Estimates, from a fitted model

For each compound: ML-estimated band gap [electron volts]; ML-estimated atomic volume [Å^3]; ML-estimated T_m [K]; ML-estimated linear thermal expansion coefficient [10⁻⁶/K]
SrCa2TeO6 is 4.12, 13.62, 2307, 10.4
Gd0.86Sc1.14Se3 is 1.19, 24.1, 1713, 12.6
CsSb3(TeO6)2 is 3.71, 15.36, 1243, 12.6
rhombohedral Mn2.9Co0.1TeS6 (space group R-3, #148) is 1.38, 20.8, 1087, 16.7
Mn0.15Zn0.85S is 3.49, 20.0, 1634, 7.5
Mg2HgGe2O7 is 3.78, 11.90, 1422, 8.4
AgCd3PO6 is 2.98, 13.33, 1411, 10.0
Gd4GeTe4 is 0.39, 30.8, 1882, 11.7